These calculated values have been blurred a little, so none is exact

We ran approximate HSE06 hybrid DFT on the $\mathrm{La_{Hf}}$-$\mathrm{Al_{Hf}}$ associate in monoclinic hafnia in No. 14 (remark: the host may rearrange around Al_Hf–La_Hf(0)) and found that its E$_{b}$ (energy cost of separating the pair) for $\mathrm{Al_{Hf}}^{0}$ + $\mathrm{La_{Hf}}^{0}$ → ($\mathrm{Al_{Hf}}$-$\mathrm{La_{Hf}}$)$^{0}$ is 2.31 eV.

We ran approximate HSE06 hybrid DFT on the $\mathrm{Zn_{Al}}$-$\mathrm{Ga_{Al}}$ associate in aluminum nitride and found that its E$_{b}$ (energy cost of separating the pair) for $\mathrm{Ga_{Al}}^{0}$ + $\mathrm{Zn_{Al}}^{0}$ → ($\mathrm{Ga_{Al}}$-$\mathrm{Zn_{Al}}$)$^{0}$ is 0.13 eV.

We ran approximate HSE06 hybrid DFT on the $\mathrm{Mn_{Ga}}$-$\mathrm{B_{Ga}}$ associate in gallium(III) nitride and found that its E$_{b}$ (energy cost of separating the pair) for $\mathrm{B_{Ga}}^{0}$ + $\mathrm{Mn_{Ga}}^{0}$ → ($\mathrm{B_{Ga}}$-$\mathrm{Mn_{Ga}}$)$^{0}$ is 0 eV.

We ran approximate HSE06 hybrid DFT on Si on Ga's site next to a vacancy of P in zinc-blende GaP in F-43m (remark: Si_Ga–v_P can rearrange into a lower defect; v_P can rearrange into a lower defect) and found that its E$_{b}$ (energy cost of separating the pair) for $\mathrm{Si_{Ga}}^{+}$ + $\mathrm{V_{P}}^{-}$ → ($\mathrm{Si_{Ga}}$-$\mathrm{V_{P}}$)$^{0}$ is 0.16 eV.

When the $\mathrm{Li_{i}}$-$\mathrm{Ga_{Si}}$ associate in silicon is calculated with approximate HSE06 hybrid DFT, the E$_{b}$ (energy cost of separating the pair) for neutral pair from neutral constituents is 1.92 eV.

We ran approximate HSE06 hybrid DFT on the $\mathrm{N_{B}}$-$\mathrm{Al_{B}}$ associate in h-boron nitride and found that its E$_{b}$ (energy cost of separating the pair) for $\mathrm{Al_{B}}^{0}$ + $\mathrm{N_{B}}^{+}$ → ($\mathrm{Al_{B}}$-$\mathrm{N_{B}}$)$^{+}$ is 0.67 eV.

We ran approximate HSE06 hybrid DFT on the $\mathrm{Zr_{Al}}$-$\mathrm{Ti_{Al}}$ associate in alpha-aluminum oxide in No. 167 and found that its E$_{b}$ (energy cost of separating the pair) for $\mathrm{Ti_{Al}}^{-}$ + $\mathrm{Zr_{Al}}^{-}$ → ($\mathrm{Ti_{Al}}$-$\mathrm{Zr_{Al}}$)$^{2-}$ is 1.22 eV.

We ran approximate HSE06 hybrid DFT on C on O's site next to W on In's site in bixbyite In2O3 in Ia-3 (remark: C_O–W_In(+5) has rearranged away from the named sites; the host may rearrange around C_O–W_In(+5); C_O–W_In(+5) may not be converged; a level of C_O–W_In may be missing) and found that its E$_{b}$ (energy cost of separating the pair) for $\mathrm{C_{O}}^{2+}$ + $\mathrm{W_{In}}^{3+}$ → ($\mathrm{C_{O}}$-$\mathrm{W_{In}}$)$^{5+}$ is -1.76 eV.

We ran approximate HSE06 hybrid DFT on the $\mathrm{Ge_{Si}}$-$\mathrm{C_{N}}$ associate in beta-silicon nitride and found that its E$_{b}$ (energy cost of separating the pair) for $\mathrm{C_{N}}^{+}$ + $\mathrm{Ge_{Si}}^{0}$ → ($\mathrm{C_{N}}$-$\mathrm{Ge_{Si}}$)$^{+}$ is 0.33 eV.

When the $\mathrm{Li_{Zn}}$-$\mathrm{Li_{Zn}}$ associate in zinc(II) oxide is calculated with approximate HSE06 hybrid DFT (remark: a level of Li_Zn(0) may be missing; Li_Zn probably holds its hole too weakly here), the E$_{b}$ (energy cost of separating the pair) for $\mathrm{Li_{Zn}}^{0}$ + $\mathrm{Li_{Zn}}^{0}$ → ($\mathrm{Li_{Zn}}$-$\mathrm{Li_{Zn}}$)$^{0}$ is 0.42 eV.

We ran approximate HSE06 hybrid DFT on the $\mathrm{V_{O}}$-$\mathrm{La_{Hf}}$ associate in ordered Hf$_{0.5}$Zr$_{0.5}$O$_{2}$ in No. 7 (chemically ordered alloy) and found that its E$_{b}$ (energy cost of separating the pair) for $\mathrm{La_{Hf}}^{-}$ + $\mathrm{V_{O}}^{2-}$ → ($\mathrm{La_{Hf}}$-$\mathrm{V_{O}}$)$^{3-}$ is 0.32 eV.

When the $\mathrm{Ga_{As}}$-$\mathrm{Be_{Ga}}$ associate in gallium(III) arsenide is calculated with approximate HSE06 hybrid DFT, the E$_{b}$ (energy cost of separating the pair) for neutral pair from neutral constituents is 0.89 eV.

We ran approximate HSE06 hybrid DFT on Al on Zn's site next to P on Te's site in ZnTe in F-43m and found that its E$_{b}$ (energy cost of separating the pair) for $\mathrm{Al_{Zn}}^{+}$ + $\mathrm{P_{Te}}^{-}$ → ($\mathrm{Al_{Zn}}$-$\mathrm{P_{Te}}$)$^{0}$ is 0.77 eV.

When interstitial H next to interstitial H in zinc-blende SiGe in F-43m (an ordered alloy) is calculated with approximate HSE06 hybrid DFT, the E$_{b}$ (energy cost of separating the pair) for $\mathrm{H_{i}}^{-}$ + $\mathrm{H_{i}}^{+}$ → ($\mathrm{H_{i}}$-$\mathrm{H_{i}}$)$^{0}$ is 1.73 eV.

We ran approximate HSE06 hybrid DFT on the $\mathrm{Li_{i}}$-$\mathrm{V_{Si}}$ associate in alpha-quartz silicon dioxide (remark: the host may rearrange around v_Si–Li_i(+1)) and found that its E$_{b}$ (energy cost of separating the pair) for $\mathrm{V_{Si}}^{0}$ + $\mathrm{Li_{i}}^{+}$ → ($\mathrm{V_{Si}}$-$\mathrm{Li_{i}}$)$^{+}$ is -0.02 eV.

We ran approximate HSE06 hybrid DFT on the $\mathrm{P_{C}}$-$\mathrm{O_{C}}$ associate in cubic diamond (carbon) and found that its E$_{b}$ (energy cost of separating the pair) for $\mathrm{O_{C}}^{+}$ + $\mathrm{P_{C}}^{+}$ → ($\mathrm{O_{C}}$-$\mathrm{P_{C}}$)$^{2+}$ is -0.56 eV.